Task: estimate the ML-r²SCAN result for LuHg (space group Pm3̄m).
Answer: bulk modulus 80 GPa

Q: What does ML-r2SCAN+rVV10 give for Al2SbAs (space group P-4m2)?
A: The bulk modulus is 66 GPa.